These calculated values have been blurred a little, so none is exact

Crystal	Space group	System	Functional	Remark	Result
zinc-blende CdTe	-	indium incorporated on the cadmium sublattice neighboring indium incorporated on the cadmium sublattice	approximate HSE06	-	transition level below conduction band (+2/0) 0 eV
monoclinic Ga2O3	-	titanium incorporated on the gallium sublattice neighboring silicon incorporated on the gallium sublattice	approximate HSE06	-	binding energy (positive if they attract) (Si_Ga(+1) + Ti_Ga(0) → Si_Ga–Ti_Ga(+1)) 0.05 eV
HfSiO4	I41/amd	phosphorus incorporated on the silicon sublattice neighboring phosphorus incorporated on the silicon sublattice	approximate HSE06	-	transition level above valence band (0/-2) 6.12 eV
4H-SiC	-	silicon-on-carbon antisite neighboring aluminum incorporated on the silicon sublattice	approximate HSE06	-	transition level above valence band (+1/0) 0.87 eV
zinc-blende GaAs	F-43m	tin incorporated on the gallium sublattice neighboring nitrogen incorporated on the arsenic sublattice	approximate HSE06	-	transition level above valence band (0/-1) 1.46 eV
B4 ZnO	-	lithium interstitial neighboring nitrogen incorporated on the oxygen sublattice	approximate HSE06	-	binding energy (positive if they attract) (Fermi level at mid-gap) 0.68 eV
β-Si3N4	P63/m	missing nitrogen atom neighboring carbon incorporated on the nitrogen sublattice	approximate HSE06	-	binding energy (positive if they attract) (C_N(-1) + v_N(0) → C_N–v_N(-1)) 0.59 eV
low quartz (SiO2)	-	potassium interstitial neighboring carbon incorporated on the oxygen sublattice	approximate HSE06	-	transition level above valence band (+1/0) 3.51 eV
bixbyite In2O3	Ia-3	Hf on In's site next to W on In's site	approximate HSE06	Hf_In–W_In(+4) may not be converged	binding energy (positive if they attract) (Hf_In(+1) + W_In(+3) → Hf_In–W_In(+4)) -0.28 eV
zinc-blende BAs	-	arsenic-on-boron antisite	approximate HSE06	-	transition level above valence band (+1/0) 1.19 eV
wurtzite GaN	P63mc	missing nitrogen atom neighboring tin incorporated on the gallium sublattice	approximate HSE06	-	binding energy (positive if they attract) (between neutral defects) 1.33 eV
α-Al2O3	R-3c	germanium incorporated on the aluminum sublattice neighboring gallium incorporated on the aluminum sublattice	approximate HSE06	-	binding energy (positive if they attract) (Ga_Al(0) + Ge_Al(-1) → Ga_Al–Ge_Al(-1)) 0.24 eV
ordered zinc-blende SiGe	-	fluorine interstitial migration, singly positive	approximate r2SCAN	At the lowest form or the saddle a carrier is only weakly bound, and spreads over much of the supercell	migration barrier (in all three dimensions) 0.9 eV
m-ZrO2	-	hydrogen interstitial neighboring a hydrogen interstitial	approximate HSE06	-	binding energy (positive if they attract) (H_i(-1) + H_i(-1) → H_i–H_i(-2)) -0.11 eV
w-AlN	-	silicon incorporated on the aluminum sublattice neighboring hafnium incorporated on the aluminum sublattice	approximate HSE06	-	binding energy (positive if they attract) (Fermi level at mid-gap) -0.71 eV
hafnium zirconium oxide HfZrO4	Pc	oxygen self-interstitial neighboring silicon incorporated on the hafnium sublattice, ordered mixed crystal	approximate HSE06	-	binding energy (positive if they attract) (Si_Hf(0) + O_i(-2) → Si_Hf–O_i(-2)) 0.67 eV